compound	symmetry	system	method	remark	ionization energy [eV]
La2MoO2S3	Pnma	(010) surface, from the bulk band edges	ML-HSE06	-	5.1
MgTm2O4	Pnma	(100) surface, from the bulk band edges	ML-r2SCAN	4f levels left out	5.3